Machine-learning estimates, not calculations

According to ML-estimated HSE06, Sc on Y's site next to a vacancy of O in cubic Y2O3 (space group Ia-3) (remark: shallow levels aren't counted) has a transition level above valence band (+1/0) of 4.27 eV.
According to ML-estimated HSE06, Si on Ga's site next to interstitial Na in wurtzite GaN (space group P63mc) has a binding energy (positive if they attract) (Si_Ga(+1) + Na_i(+1) → Si_Ga–Na_i(+2)) of -0.49 eV.
At the surrogate r²SCAN level, diffusion of carbon-site silver via carbon vacancies in diamond-cubic C (q = -1) shows a migration barrier of 9.56 eV.
According to surrogate HSE06, Zn on Si's site next to interstitial C in α-quartz SiO2 (space group P3221) has a binding energy (positive if they attract) (Zn_Si(-2) + C_i(0) → Zn_Si–C_i(-2)) of 0.54 eV.
At the estimated HSE06 level, Li on C's site next to N on C's site in 4H-SiC (space group P63mc) shows a binding energy (positive if they attract) (between neutral defects) of 2.81 eV.
According to estimated HSE06, a complex of a substitutional hafnium impurity at the zinc site and interstitial copper in cubic ZnSe has a binding energy (positive if they attract) (Fermi level at the valence band's top) of -0.58 eV.
At the ML-HSE06 level, a vacancy of Ti next to a vacancy of Ti in anatase TiO2 (space group I41/amd) (remark: shallow levels aren't counted) shows a transition level above valence band (-4/-8) of 2.24 eV.
According to ML-HSE06, a complex of a substitutional germanium impurity at the aluminum site and a substitutional nitrogen impurity at the oxygen site in theta-Al2O3 (remark: shallow levels aren't counted) has a transition level below conduction band (+1/0) of 5.07 eV.
According to estimated HSE06, a complex of a substitutional rhenium impurity at the boron site and a substitutional tungsten impurity at the boron site in cubic BN (remark: shallow levels aren't counted) has a transition level above valence band (0/-1) of 4.69 eV.
According to ML-estimated HSE06, a complex of a substitutional hafnium impurity at the tin site and a substitutional zinc impurity at the tin site in rutile SnO2 (remark: shallow levels aren't counted) has a transition level above valence band (+2/+1) of 0.04 eV.
According to ML-HSE06, interstitial Na next to interstitial Si in diamond cubic Si (space group Fd-3m) has a binding energy (positive if they attract) (Fermi level at the valence band's top) of -0.43 eV.
At the ML-HSE06 level, a complex of a substitutional germanium impurity at the gallium site and interstitial beryllium in monoclinic InGaZnO4 (space group P2/m) (chemically ordered alloy) (remark: shallow levels aren't counted) shows a transition level above valence band (+3/+1) of 2.92 eV.